Output of a DFT surrogate for possibly hypothetical materials (not first-principles results)

triclinic ordered AlSb1.5P1.5 (space group P1)
functional: ML-r2SCAN+rVV10
formation energy: -0.23 eV per atom

melt-quenched amorphous Ge28Sb34Te38
functional: ML-r2SCAN+rVV10
remark: a learned potential made the glass
Young's modulus: 28.9 GPa

KBr(110) (rock salt structure) covered by Cu(001)
functional: ML-r2SCAN+rVV10
remark: this method failed a lab check
work of separation: 0.49 J/m²

Fm-3m Cs2PtCl6(110) on Pmc21 AlGaN2(010) [wurtzite (10-10)]
functional: ML-r2SCAN+rVV10
remark: this method failed a lab check
work of separation: 0.39 J/m²

Sr2MgTi3O9 (space group P4/mmm), interstitial Be
functional: an ML model of the study of a defect (r2SCAN, against HSE06's band edges, with one trapped carrier's self-interaction removed)
remark: further charges may be stable
defect's formation energy in mid-gap, under the growth that favours it: -1.71 eV

monoclinic CaSmMgNbO6 (space group Pc)
functional: ML-DFT-PBEsol
remark: without LO-TO splitting
highest zone-center phonon: 750 cm⁻¹

orthorhombic Ba2Fe2GeO7 (space group Ibca)
functional: ML-r2SCAN+U
formation energy: -2.34 eV per atom

R-3m Bi(0001) on C2/c Ba2ZnO3(001)
functional: ML-r2SCAN+rVV10 with HSE06 band edges
remark: this method failed a lab check
electron barrier: 1.94 eV